To the reader: each result here is what a machine-learned model estimates the named functional would give, not a calculation or measurement. Some random noise has been added.

If you need the best-site segregation energy (interface minus semiconductor interior) for the N_i defect located at the Si(110)/AuZn boundary (remark: an idealized interface), ML-r2SCAN gives about -1.28 eV.
The short answer is that the ML-r2SCAN bulk-to-interface transfer energy (dopant energy at the best interface site minus that in the semiconductor) for the WGe2/Si(110) interface with the Ge-on-Si substitution (remark: an idealized interface) is -0.4 eV.
In ML-r2SCAN, the interfacial segregation energy associated with the amorphous Ga0.9Al0.1O1.5/Si(001) heterointerface hosting substitutional As on the Si site (remark: an idealized interface; a learned potential made the glass) is -0.2 eV.
The ML-r2SCAN functional places the interfacial dopant segregation energy for the ZrGe2/Si(001) interface with a single B atom replacing Si (remark: an idealized interface) at about -0.5 eV.
ML-r2SCAN predicts the interfacial segregation energy (energy at the preferred interface site, taking the semiconductor interior as zero) for the Zn interstitial at the junction of TaS2 (relaxed from COD 9007815) and Si(001) (remark: an idealized interface) to be -3.1 eV.
The ML-r2SCAN prediction for the interfacial dopant segregation energy of an extra Ni atom between lattice sites at the plane of contact between amorphous Ta0.7Ga0.3O2.2 and Si(001) (remark: an idealized interface; a learned potential made the glass) is -0.6 eV.
For the Al_Si substitutional defect at the interface of Ni on Si(001) (remark: an idealized interface), ML-r2SCAN gives the segregation energy (dopant energy at the best interface site minus that inside the semiconductor) as about -1.7 eV.
For reference, the ML-r2SCAN segregation energy (energy change on moving the dopant from inside the semiconductor to its most stable interface site) for one P atom in place of a host Ge atom at the amorphous La2O3/Ge(001) interface (remark: an idealized interface; a learned potential made the glass) is -1.7 eV.
[ML-r2SCAN] The segregation energy (energy change on moving the dopant from inside the semiconductor to its most stable interface site) for interstitial Zr at the junction of YGe and Ge(001) (remark: an idealized interface) is -0.88 eV.
The ML-r2SCAN value of the segregation energy (best interface site versus semiconductor bulk, negative values favour pile-up) for the B_Ge substitutional defect placed at the ZrSi-on-Ge(111) interface (remark: an idealized interface) is -0.76 eV.
Method: ML-r2SCAN; property: segregation energy (minimum dopant energy over interface sites minus its energy within the semiconductor); structure: a single Mn interstitial at the interface of Zr5Ge3 on Si(110) (remark: an idealized interface); value: -2.2 eV.
At the ML-r2SCAN level, the segregation energy per dopant atom for the ZrW2/Si(001) heterointerface hosting one Ag atom in an interstitial position (remark: an idealized interface) is -2.09 eV.
The value we adopt for the ML-r2SCAN dopant segregation energy (best interface site relative to the semiconductor interior, negative if the interface is preferred) of the Mg_Ge substitutional defect at an interface site in the V3Ge/Ge(110) stack (remark: an idealized interface) is about -1.95 eV.
For an interface between Mo (bcc) and Ge(001) containing a single Pd interstitial (remark: an idealized interface), we find the ML-r2SCAN segregation energy (minimum dopant energy over interface sites minus its energy within the semiconductor) to be -1.47 eV.
